These calculated values have been blurred a little, so none is exact.

For the binding energy (positive if they attract) (between neutral defects) for the vacancy–Hf complex (V_O–Hf_Y) in cubic yttria (Ia-3), the approximate HSE value is about -0.32 eV.
This section concerns the H–Ge complex (H_i–Ge_Al) in aluminum nitride, whose binding energy (positive if they attract) (between neutral defects) in approximate HSE is about 3.37 eV.
What does approximate HSE give for the binding energy (positive if they attract) (between neutral defects) of the H–Ti complex (H_i–Ti_Mo) in 2H-molybdenum disulphide? about 1.61 eV.
For the vacancy–Li complex (V_O–Li_Be) in wurtzite beryllium oxide, the binding energy (positive if they attract) (between neutral defects) expected from approximate HSE is 4.4 eV.
Applied to the Y–La complex (Y_Hf–La_Hf) in HZO (Pc, ordered alloy phase), approximate HSE gives the binding energy (positive if they attract) (between neutral defects) as about 0.69 eV.
Using approximate HSE, we find that the binding energy (positive if they attract) (between neutral defects) for the Si–Cu complex (Si_As–Cu_Ga) in gallium arsenide (remark: Cu_Ga–Si_As can rearrange into a lower defect) is about 0.2 eV.
Checked the approximate HSE binding energy (positive if they attract) (between neutral defects) for the P–P complex (P_Si–P_Si) in beta-silicon nitride (P63/m) and got about 3.3 eV.
For the binding energy (positive if they attract) (between neutral defects) for the Sc–Lu complex (Sc_Hf–Lu_Hf) in monoclinic hafnia, the approximate HSE value is 1.29 eV.
Note that the approximate HSE binding energy (positive if they attract) (between neutral defects) for the Si–Al complex (Si_Hf–Al_Si) in hafnon (hafnium silicate) (remark: Al_Si–Si_Hf can rearrange into a lower defect) is about 1.05 eV.
Our approximate HSE estimate of the binding energy (positive if they attract) (between neutral defects) for the vacancy–As complex (V_Ge–As_Si) in zinc blende SiGe (F-43m, ordered alloy phase) (remark: As_Si–v_Ge(0) can rearrange into a lower defect; v_Ge(0) can rearrange into a lower defect) is 1.78 eV.
In this work, the binding energy (positive if they attract) (between neutral defects) for the Na–Al complex (Na_i–Al_Si) in α-quartz silica (P3221) at the approximate HSE level is 7.23 eV.
For reference, the approximate HSE binding energy (positive if they attract) (between neutral defects) for Mg on Zn's site next to interstitial H in wurtzite ZnO (P63mc) is about -0.53 eV.
If approximate HSE is used for the Zn–C complex (Zn_Al–C_Al) in α-aluminum oxide, the resulting binding energy (positive if they attract) (between neutral defects) is about 4.45 eV.
Approximate HSE | Al on Si's site next to interstitial Cu in alpha-quartz SiO2 (P3221) | binding energy (positive if they attract) (between neutral defects) | 6.82 eV
